Estimates from a network trained on simulations for real and hypothetical materials (not first-principles results).

Task: estimate the ML-hybrid DFT (HSE06) result for the V_Nb defect in layered lithium niobite (remark: further charges may be stable).
Answer: (+/0) defect level above the top of the valence band 0.3 eV

Task: estimate the ML-r2SCAN+rVV10 result for stillwellite-type BNdO5Si [P31].
Answer: formation enthalpy -3.3 eV/atom

Q: What does ML-r2SCAN+rVV10 give for cubic SrN2O6(100) on top of anti-Ruddlesden–Popper Ca4Bi2O(001) (remark: this method failed a lab check)?
A: The interfacial work of separation is 0.5 J m-2.

Task: estimate the ML-r2SCAN+rVV10 result for amorphous (SrO)0.611(Ta2O5)0.274(ZrO2)0.115 (remark: a learned potential made the glass).
Answer: formation energy per atom (E_form) -3.3 eV/atom